Source of all values: a machine-learned model estimating the named method's output, not calculations or measurements. Some random noise has been added.

In the estimated r2SCAN description of the YSi/SiGe(110) interface with the Ru interstitial (remark: an idealized interface), the best-site segregation energy (interface minus semiconductor interior) is about -2.1 eV.
This section concerns the Ag3Sn/Si(001) interface with the Fe_i defect (remark: an idealized interface), whose segregation energy in estimated r2SCAN is -1.5 eV.
The binding energy (neutral pair relative to its separate neutral parts, positive if bound) that estimated HSE06 assigns to the Zr_In substitutional defect in the first coordination shell of Cr on the In sublattice in In0.5Ga0.5As, with In and Ga in alternate (001) planes (the real alloy is mostly random) is 0.76 eV.
Question: For one Ga atom in place of a host Zn atom and one Cu atom in an interstitial position side by side in ZnS, what is the pairing energy (isolated neutral defects minus neutral pair, positive if bound) in estimated HSE06? Answer: about 0.4 eV.
For a system consisting of the EuSi2/SiGe(001) interface with Sn on a host lattice site (remark: an idealized interface), the estimated r2SCAN interfacial dopant segregation energy is -0.32 eV.
If estimated r2SCAN is used for a substitutional Zn atom at the junction of Re (hcp) and Si(111) (remark: an idealized interface), the resulting interfacial segregation energy is -1.5 eV.
Estimated HSE06 puts the interstitial trapping energy for the complex formed when the Ni_i defect joins the dopant-decorated vacancy Bi2V in Si (remark: all defects neutral) at 2.1 eV.
For the pair binding energy for S on a host lattice site and one Se atom in place of a host Ge atom side by side in Ge (remark: all defects neutral), the estimated HSE06 value is 1.9 eV.
We consider Ni on the Si sublattice next to a single vanadium atom replacing Si in silicon, for which the estimated HSE06 pair binding energy (neutral charge states, negative if unbound) is about 2.36 eV.
Estimated HSE06 predicts the binding energy (cost of moving the two defects far apart, all species neutral) for a single Mn atom replacing Si next to the Si monovacancy in SiGe, ordered as zinc blende (the real alloy is random) to be 0.75 eV.
